Estimated by a model fitted to DFT

compound  system  method  remark  result
4H-SiC  complex of a magnesium atom occupying a silicon site and a Na_i interstitial  ML-estimated HSE06  shallow levels aren't counted  0/-1 ionization level above the VBM 0.7 eV
monoclinic HfO2  nearest-neighbor pair of an oxygen vacancy and an As_O substitution  estimated HSE06  shallow levels aren't counted  location of ε(+7/+5) above the valence band edge 1.14 eV